Surrogate-model predictions

Q: What does ML-estimated HSE06 give for the Mn_i–N_O center in hexagonal La2O3?
A: The binding energy E_b (positive if bound) for N_O (q = -1) + Mn_i (q = +1) ⇌ (N_O-Mn_i) (q = 0) is 0.84 eV.

Q: What does ML-estimated HSE06 give for V_Mg-mediated Sr_Mg diffusion in rock-salt MgO (q = -2)?
A: The migration barrier is 2.41 eV.

Q: What does estimated HSE06 give for the Be_i–F_O center in α-quartz SiO2?
A: The binding energy E_b (positive if bound) for F_O (q = +1) + Be_i (q = 0) ⇌ (F_O-Be_i) (q = +1) is 3.44 eV.

Task: estimate the estimated HSE06 result for the Nb_Si–Au_Si center in 4H-SiC.
Answer: binding energy E_b (positive if bound) for Au_Si (q = -1) + Nb_Si (q = +1) ⇌ (Au_Si-Nb_Si) (q = 0) 0.95 eV

Task: estimate the ML-HSE06 result for Nb on Ga's site next to a vacancy of Ga in zinc-blende GaAs (space group F-43m).
Answer: binding energy E_b (positive if bound) for E_F at the VBM 0.66 eV

Task: estimate the ML-estimated HSE06 result for the Zn_Mo–Ba_Mo center in molybdenite (MoS2) (space group P63/mmc).
Answer: binding energy E_b (positive if bound) for Ba_Mo (q = 0) + Zn_Mo (q = -1) ⇌ (Ba_Mo-Zn_Mo) (q = -1) 1.49 eV

Task: estimate the surrogate HSE06 result for Si on O's site next to interstitial Li in alpha-Al2O3 (space group R-3c).
Answer: binding energy E_b (positive if bound) for Si_O (q = +4) + Li_i (q = +1) ⇌ (Si_O-Li_i) (q = +5) -0.91 eV

Q: What does ML-predicted HSE06 give for Ba on Zr's site next to Ta on Zr's site in monoclinic ZrO2 (space group P21/c)?
A: The binding energy E_b (positive if bound) for Ba_Zr (q = 0) + Ta_Zr (q = +1) ⇌ (Ba_Zr-Ta_Zr) (q = +1) is 0.22 eV.

Task: estimate the surrogate HSE06 result for the Y_Zn–C_Zn center in zinc-blende ZnTe.
Answer: binding energy E_b (positive if bound) for C_Zn (q = 0) + Y_Zn (q = +1) ⇌ (C_Zn-Y_Zn) (q = +1) 0.56 eV

Task: estimate the surrogate HSE06 result for the Mo_Sn–Ba_Sn center in rutile SnO2 (remark: shallow levels aren't counted).
Answer: (+/0) level relative to the valence band maximum 0.67 eV

Q: What does surrogate HSE06 give for the Na_i–Zr_Hf center in monoclinic HfO2?
A: The binding energy E_b (positive if bound) for Fermi level at the host's own trapped hole's level is 0.04 eV.

Task: estimate the ML-predicted HSE06 result for the Sc_Be–Sc_Be center in bromellite (BeO) (remark: shallow levels aren't counted).
Answer: (−/2−) level relative to the valence band maximum 8.42 eV

Task: estimate the ML-predicted HSE06 result for the S_O–Mo_Sr center in antiferrodistortive SrTiO3.
Answer: binding energy E_b (positive if bound) for Mo_Sr (q = +2) + S_O (q = +2) ⇌ (Mo_Sr-S_O) (q = +4) 0.54 eV

Q: What does estimated HSE06 give for the Mn_i–Ta_Hf center in HfZrO4 (space group Pc) (an ordered alloy) (remark: shallow levels aren't counted)?
A: The (2−/3−) level's depth below the conduction band minimum is 0.37 eV.

Q: What does surrogate HSE06 give for the Zn_Al–P_N center in wurtzite AlN (space group P63mc) (remark: shallow levels aren't counted)?
A: The (2+/+) level's depth below the conduction band minimum is 4.72 eV.

Task: estimate the estimated HSE06 result for the W_Ga–In_Ga center in hexagonal GaN.
Answer: binding energy E_b (positive if bound) for In_Ga (q = 0) + W_Ga (q = +3) ⇌ (In_Ga-W_Ga) (q = +3) -0.02 eV

Q: What does surrogate HSE06 give for the Sn_Zr–Ni_Zr center in ZrSiO4 (space group I41/amd)?
A: The binding energy E_b (positive if bound) for neutral pair from neutral constituents is 0.08 eV.

Task: estimate the estimated HSE06 result for a defect pair of vanadium in an interstitial position and a zirconium-for-silicon substitution in β-Si3N4.
Answer: binding energy E_b (positive if bound) for Zr_Si (q = -1) + vanadium_i (q = 0) ⇌ (Zr_Si-vanadium_i) (q = -1) 1.46 eV

Q: What does ML-estimated HSE06 give for the Cr_i–Si_O center in β-Ga2O3?
A: The binding energy E_b (positive if bound) for E_F at the CBM is 1.33 eV.

Task: estimate the ML-estimated r2SCAN result for Br migration by the vacancy mechanism in TiO2 (space group I41/amd) (anatase, on O's site, paired with a vacancy of O, charge +3).
Answer: migration barrier 1.96 eV

Task: estimate the ML-predicted r2SCAN result for V_Ti-mediated Cr_Ti diffusion in rock-salt TiC.
Answer: migration barrier 4.74 eV

Q: What does estimated HSE06 give for Cd on Ge's site next to P on Ge's site in alpha-quartz GeO2 (space group P3121)?
A: The binding energy E_b (positive if bound) for Cd_Ge (q = -1) + P_Ge (q = +1) ⇌ (Cd_Ge-P_Ge) (q = 0) is 1.41 eV.

Task: estimate the estimated HSE06 result for the N_P–La_Ga center in zinc-blende GaP.
Answer: binding energy E_b (positive if bound) for E_F at midgap 0.68 eV

Task: estimate the ML-HSE06 result for Re migration by the vacancy mechanism in Sc2O3 (space group Ia-3) (bixbyite, on Sc's site, paired with a vacancy of Sc, charge +1).
Answer: migration barrier 3.29 eV